Machine-learning estimates

ML-G0W0 with spin-orbit coupling gives CsInSe2 (C2/c, No. 15) an estimated E_gap of 3.4 eV.
ML-DFT-HSE06 predicts that InBr2 (Pbcn) has an estimated E_gap of 2.9 eV.
ML-DFT-HSE06 gives MgGa2N2 (P63/mmc) an estimated E_gap of 2.0 eV.
ML-DFT-HSE06 predicts that K12CaMgCl16 (P21, No. 4) has an estimated E_gap of 6.4 eV.
ML-DFT-HSE06 gives RbAsCu2Cl6 (R-3, No. 148) an estimated E_gap of 3.4 eV.
ML-DFT-HSE06 gives RbAgLaCl5 (C2/c, No. 15) an estimated E_gap of 5.1 eV.
ML-DFT-HSE06 gives NaZnBr3 (P21/m, No. 11) an estimated E_gap of 4.7 eV.
ML-DFT-HSE06 predicts that La3CdAlS7 (P1, No. 1) has an estimated E_gap of 3.2 eV.